Crystal & Space group & Theory & Remark & Result \\
\hline
Ca2TeS & R3m & ML-r2SCAN+rVV10 & - & bulk modulus B 31.7 GPa \\
amorphous Mg20S80 & - & an ML model of a learned potential & - & density (d) 2.17 g cm⁻³ \\
BiFTe & #156 & ML-DFT-r2SCAN & - & electron band mass 0.264 mₑ \\
GaAs1−xPx (x = 0.6875)/InxGa1−xP (x = 0.375) interface, strained to InP0.875Sb0.125 (001) & - & ML-HSE06 + spin-orbit coupling & this method failed a lab check & valence band offset ΔEv (positive if lower in In0.375Ga0.625P) 0.22 eV \\
a-Hf-B-O-N (cation ratio Hf:B = 62:38, N/(N+O) = 0.3) & - & ML-r2SCAN+rVV10 & a learned potential made the glass & mass per unit volume 7.55 g cm⁻³ \\
V(110) on top of Ta-terminated CuAl2-structured Ta2B(001) & - & ML-r2SCAN+rVV10 & this method failed a lab check & interfacial cleavage energy 5.03 J/m² \\
InxAl1−xP (x = 0.5)/Cd0.0625Mg0.9375S0.9375Te0.0625 interface, strained to GaAs (001) & - & ML-HSE06 + spin-orbit coupling & this method failed a lab check & conduction band offset ΔEc (positive if lower in In0.5Al0.5P) 0.21 eV \\
Mg3MoN4 & #5 & ML-DFT-r2SCAN & - & electron band mass 1.26 mₑ \\